Surrogate-model predictions

estimated r²SCAN run on O4 Si1 Zr1 (I41/amd), Ca diffusing interstitially, zircon-type, 2+ charge state finished: migration barrier = 0.25 eV